Ag6BiAs's room-temperature ML-estimated thermal conductivity is 11 W/(m K).
FeBi2Ir6's room-temperature ML-estimated thermal conductivity is 16 W/(m K).